Machine-learning estimates, not calculations

Q: What does ML-estimated r²SCAN+rVV10 give for a cubic LaPb3(100)/tetragonal BaS3(100) junction (remark: this method failed a lab check: work of separation)?
A: The work of interfacial separation is 1.86 J/m2.

Q: What does ML-estimated r²SCAN+rVV10 give for the Bi(0001)/PdSi(111) interface (remark: this method has passed no lab check, and failed one on pairs that react)?
A: The work of separation (WoS) is 1 J/m2.

Q: What does ML-estimated r²SCAN+rVV10 give for P63/mmc Zr(10-11) on R-3m YOF(01-12) (remark: this method failed a lab check: work of separation)?
A: The work of interfacial separation is 1.55 J/m2.

Q: What does ML-estimated r²SCAN+rVV10 give for P63/mmc Ru(0001) on P21/c Pd7Se2(10-1)?
A: The work of interfacial separation is 3.5 J/m2.